Rough figures, taken from calculations and perturbed at random

crystal; space group; case; functional; remark; result
GaN; -; Ca-Ca pair (CaGa–CaGa); approximate HSE06; -; association energy (neutral pair from neutral constituents, energy cost of separating the pair) -0.18 eV
C; Fd-3m; N-vacancy pair (NC–VC); approximate HSE06; -; association energy (Fermi level at the valence band maximum, energy cost of separating the pair) 1.28 eV
theta-Al₂O₃; -; Si-vacancy pair (SiAl–VAl); approximate HSE06; the host may rearrange around Si_Al–v_Al(0); association energy (neutral pair from neutral constituents, energy cost of separating the pair) 5.83 eV
alpha-quartz SiO2; P3221; Ge on Si's site next to interstitial Cu; approximate HSE06; "the host may rearrange around Ge_Si–Cu_i(-1); the host may rearrange around Cu_i(-1)"; association energy ((Ge(Si)-Cuᵢ)′ from Ge(Si)× + Cuᵢ′, energy cost of separating the pair) 1.96 eV
HfSiO4; I41/amd; La on Hf's site next to P on Si's site; approximate HSE06; -; association energy (neutral pair from neutral constituents, energy cost of separating the pair) 6.85 eV
Si; -; Zn-Na pair (Zn(Si)–Naᵢ); approximate HSE06; -; association energy (neutral pair from neutral constituents, energy cost of separating the pair) 1.26 eV
o-HfO₂; Pca2₁; C-H pair (C(O)–Hᵢ); approximate HSE06; "the host may rearrange around C_O–H_i(+7); C_O–H_i(+7) may not be converged; the host may rearrange around C_O(+6); C_O(+6) may not be converged"; association energy ((C(O)-Hᵢ)••••••• from C(O)•••••• + Hᵢ•, energy cost of separating the pair) -1.2 eV
monoclinic Ga₂O₃; -; Al-Sn pair (AlGa–SnGa); approximate HSE06; -; association energy (Fermi level in the middle of the gap, energy cost of separating the pair) 0.62 eV
ordered Hf₀.₅Zr₀.₅O₂; Pc; C-W pair (CO–WHf), alloy in an ordered configuration; approximate HSE06; -; association energy ((C(O)-W(Hf))′ from C(O)′′ + W(Hf)•, energy cost of separating the pair) 2.06 eV
wurtzite AlN; P63mc; Y on Al's site next to a vacancy of Al; approximate HSE06; "Y_Al–v_Al can rearrange into a lower defect; v_Al can rearrange into a lower defect"; association energy ((Y(Al)-V(Al))′′ from Y(Al)× + V(Al)′′, energy cost of separating the pair) 0.59 eV
rutile SnO₂; -; Ga-H pair (Ga(Sn)–Hᵢ); approximate HSE06; -; association energy (Fermi level in the middle of the gap, energy cost of separating the pair) 0.83 eV
ZnO; -; Cl-vacancy pair (ClO–VO); approximate HSE06; -; association energy ((Cl(O)-V(O))• from Cl(O)• + V(O)×, energy cost of separating the pair) 0.26 eV
monoclinic ZrO₂; P2₁/c; Ge-vacancy pair (GeZr–VZr); approximate HSE06; "the host may rearrange around Ge_Zr–v_Zr(0); the host may rearrange around v_Zr(0); v_Zr can rearrange into a lower defect"; association energy (neutral pair from neutral constituents, energy cost of separating the pair) 0.97 eV
4H-SiC; -; Ga-O pair (GaSi–OC); approximate HSE06; -; association energy ((Ga(Si)-O(C))• from Ga(Si)′ + O(C)••, energy cost of separating the pair) 1.66 eV
bixbyite Y₂O₃; -; Al-Si pair (AlY–SiY); approximate HSE06; "some electrons of Al_Y–Si_Y(-2) may be the host's own; some electrons of Si_Y(-2) may be the host's own"; association energy (Fermi level at the conduction band minimum, energy cost of separating the pair) 0.09 eV
h-BN; P63/mmc; B on N's site next to C on N's site; approximate HSE06; -; association energy ((B(N)-C(N))′ from B(N)× + C(N)′, energy cost of separating the pair) 0.17 eV